Machine-learning estimates, not calculations

We ran ML-predicted r2SCAN+rVV10 on an orthorhombic Nb₃B₄(001)/hexagonal samarium(0001) junction and found that its work of separation per unit area is 3.24 J m-2.
We ran ML-predicted r2SCAN+rVV10 on an orthorhombic strontium bismuth tantalate (100)/rock-salt terbium nitride (100) junction and found that its work of separation per unit area is 1.56 J m-2.
When a hexagonal LiPd(0001)/cubic cobalt aluminate (100) junction is calculated with ML-predicted r2SCAN+rVV10 (remark: this method failed a lab check: work of separation), the work of separation per unit area is 2.88 J m-2.
We ran ML-predicted r2SCAN+rVV10 on a cubic FeNi₃(111)/orthorhombic Pd₂B(101) junction and found that its work of separation per unit area is 3.79 J m-2.
When a cubic barium fluoride (110)/trigonal CuScS₂(112̄0) junction is calculated with ML-predicted r2SCAN+rVV10, the work of separation per unit area is 0.94 J m-2.
When titanium aluminide (101) deposited on silica(0001) (quartz structure) is calculated with ML-predicted r2SCAN+rVV10 (remark: this method failed a lab check: a work of adhesion's change between two substrates), the interface separation energy is 0.29 J m-2.
When ruthenium(0001) deposited on molybdenum monoboride (110) (α-MoB type) is calculated with ML-predicted r2SCAN+rVV10 (remark: this method has passed no lab check, and failed one on pairs that react), the interface separation energy is 4.7 J m-2.
We ran ML-predicted r2SCAN+rVV10 on an orthorhombic molybdenum diphosphide (111)/hexagonal Pt₂Si₃(0001) junction and found that its work of separation per unit area is 2.29 J m-2.
When I4/mmm MoSi2(101) on P63/mmc Dy(10-10) is calculated with ML-predicted r2SCAN+rVV10, the work of separation per unit area is 3.6 J m-2.
When a fcc aluminum(100)/trigonal neodymium oxyselenide (011̄1) junction is calculated with ML-predicted r2SCAN+rVV10 (remark: this method failed a lab check: work of separation), the work of separation per unit area is 0.88 J m-2.
When P63/mmc Pt2Si3(0001) on Pnma Pt2Ge3(100) is calculated with ML-predicted r2SCAN+rVV10, the work of separation per unit area is 2.69 J m-2.
When I41/amd Zr9S2(001) on F-43m Li2AgSb(100) is calculated with ML-predicted r2SCAN+rVV10 (remark: this method failed a lab check: work of separation), the work of separation per unit area is 2.42 J m-2.
We ran ML-predicted r2SCAN+rVV10 on a cubic praseodymium hexaboride (111)/orthorhombic V₃B₄(001) junction and found that its work of separation per unit area is 3.28 J m-2.
When an orthorhombic Cu₂SnTe₃(010)/tetragonal AlInAs₂(100) [zincblende (110)] junction is calculated with ML-predicted r2SCAN+rVV10 (remark: this method failed a lab check: work of separation), the work of separation per unit area is 1.23 J m-2.
When scandium(0001) deposited on dinickel silicide (100) (Co2Si type) is calculated with ML-predicted r2SCAN+rVV10 (remark: this method has passed no lab check, and failed one on pairs that react), the interface separation energy is 3.96 J m-2.
We ran ML-predicted r2SCAN+rVV10 on a tetragonal InGaSb₂(100) [zincblende (110)]/tetragonal zinc fluoride (110) junction and found that its work of separation per unit area is 0.39 J m-2.